Estimates from a network trained on simulations for known or invented materials:

Q: What does ML-DFT-r2SCAN give for Pu13Ga3B20 (P-6m2)?
A: The bulk modulus is 117 GPa.

Q: What does ML-r2SCAN+rVV10 give for a-Ti₀.₆₄B₀.₁₉H₀.₁₃C₀.₀₄ (2.402 g/cc) (remark: a learned potential made the glass)?
A: The formation energy is -0.17 eV/atom.

Task: estimate the ML-DFT-HSE06 result for SrBi₂O₄ (Pnma, orthorhombic).
Answer: electronic permittivity 4.77

Q: What does ML-r2SCAN+rVV10 give for BaCu₂O₂ (100) grown on CsF (100) (remark: this method failed a lab check)?
A: The work of separation is 0.64 J/m².